melt-quenched amorphous tungsten-zirconium-carbon (61 at.% W, 20 at.% Zr and 19 at.% C); ML-r²SCAN (remark: a learned potential made the glass); formation energy per atom 0.12 eV per atom
amorphous Fe85Bi10Pb5 oxide; ML-r2SCAN+rVV10 (remark: a learned potential made the glass); formation energy per atom -1.90 eV per atom